BaHg2P2 [Pnma, No. 62], P_i, in the growth that favours it most by ML-r²SCAN with HSE06 band edges (remark: further charges may be stable) → formation energy ΔEf with the Fermi level at the center of the bandgap 1.60 eV
Nb2NiRuSn2 [I-42d, No. 122], Sb_Sn, in the growth that favours it most by ML-r²SCAN with HSE06 band edges (remark: further charges may be stable) → formation energy ΔEf with the Fermi level at the center of the bandgap -0.22 eV